{"formula": "SnAs4Te7", "sg": "P-3m1", "xc": "ML-r2SCAN and r2SCAN+rVV10", "total (electronic + ionic) dielectric constant": 204}
{"formula": "BaNi3", "sg": "Pm-3m", "xc": "ML-DFT (r2SCAN)", "electrical resistivity at 300 K [micro-ohm cm]": 31.4}
{"formula": "Ti3O3N2", "sg": "Cmcm", "case": "vanadium replacing titanium", "xc": "ML-hybrid DFT (HSE06)", "remark": "further charges may be stable", "acceptor level (0/-) above Ev [eV]": 1.79}
{"formula": "a-SiO2/PmO_x/a-HfO2 (3.6×10¹⁴ Pm atoms/cm² in the interlayer)", "xc": "ML-DFT (r2SCAN)", "remark": "a learned potential made the glass; this method failed a lab check; the HfO2 is largely crystalline", "change in threshold voltage [V]": -0.546}
{"formula": "CsTlSc2S4", "sg": "P-6m2", "case": "tellurium replacing sulfur", "xc": "ML-r2SCAN with HSE06 band edges", "remark": "further charges may be stable", "acceptor level (0/-) above Ev [eV]": 2.18}
{"formula": "Im-3 IrAs3(100) on P4/nmm SnO(001)", "xc": "ML-r2SCAN+rVV10", "remark": "this method failed a lab check", "work of interfacial separation [J/m^2]": 0.75}
{"formula": "Nb6AlZn (3 2 1) surface", "sg": "Pm-3", "xc": "ML-DFT (r2SCAN)", "γ_surf [J/m^2]": 2.21}
{"formula": "AgAlTe2", "sg": "I-42d", "case": "indium replacing aluminum, at the defect's most favorable μ limit", "xc": "ML-r2SCAN+rVV10 with HSE06 band edges", "remark": "further charges may be stable", "defect formation energy at mid-gap [eV]": 0.08}
{"formula": "Ta3CoB", "sg": "Cmcm", "xc": "ML-DFT (r2SCAN)", "plasma frequency ωp [eV]": 2.68}
{"formula": "KMgPF4·6H2O", "sg": "Pmn21", "xc": "ML-r2SCAN+rVV10", "hole eff. mass [m_e]": 12.1}
{"formula": "MgCr4O8", "sg": "R-3m", "case": "neutral chromium vacancy, Cr-rich conditions", "xc": "ML-r2SCAN+U", "energy of formation [eV]": 6.33}
{"formula": "PmBr3", "sg": "R-3", "xc": "ML-r2SCAN+rVV10", "hole eff. mass [m_e]": 1.89}
{"formula": "GaN", "sg": "F-43m", "case": "nitrogen diffusion via vacancies, ion charge: -3, path: the easiest", "xc": "ML-r2SCAN on a learned potential's paths", "diffusion energy barrier [eV]": 2.93}
{"formula": "interface between Zn(0001) and Y2Si2O7(110) (thortveitite type)", "xc": "ML-r2SCAN+rVV10 with HSE06 band edges", "Schottky barrier to the conduction band [eV]": 2.40}
{"formula": "interface between Cu(111) and LaInO3(100) (orthorhombic perovskite type)", "xc": "ML-r2SCAN+rVV10", "remark": "this method failed a lab check", "work of separation (WoS) [J/m^2]": 1.37}
{"formula": "Lu3Nb on HfO2", "xc": "ML-DFT (r2SCAN)", "remark": "a learned potential made the glass", "work of separation with slabs frozen at the interface geometry [J/m^2]": 4.01}
{"formula": "BeS(111)A deposited on Al5C3N(0001), fit 2", "xc": "ML-r2SCAN+rVV10 with HSE06 band edges", "valence band offset of BeS with respect to Al5C3N [eV]": -0.53}
{"formula": "La4Tl3SiRh (10-10) surface", "sg": "P31m", "xc": "ML-RPBE", "carbon adsorption energy calculated with the RPBE functional [eV]": 2.39}
{"formula": "SiO2-La2O3-Al2O3 glass (molar ratio 57.1:23.6:19.3)", "xc": "an ML model of a learned potential", "mass per unit volume [g/cm^3]": 3.94}
{"formula": "K2Li3CuSeS2", "sg": "C2/m", "xc": "ML-rev-vdW-DF2", "estimated VBM–CBM gap [eV]": 1.58}
{"formula": "RbAuO2 (0 1 0) surface", "sg": "Pmmm", "xc": "ML-r2SCAN+rVV10", "ionization potential (IP) [eV]": 2.52}
{"formula": "triclinic HfZrO4(001) [baddeleyite (001)] on a CaNaP(10-10) (P-62m) substrate", "xc": "ML-r2SCAN+rVV10", "remark": "this method failed a lab check", "work of interfacial separation [J/m^2]": 1.36}
{"formula": "Mg3BiSe", "sg": "P21", "xc": "ML-r2SCAN and r2SCAN+rVV10", "high-frequency relative permittivity": 10.3}
{"formula": "interface between Fe(110) and YAlO3(001) (orthorhombic perovskite type)", "xc": "ML-r2SCAN+rVV10", "remark": "this method failed a lab check", "work of separation (WoS) [J/m^2]": 1.88}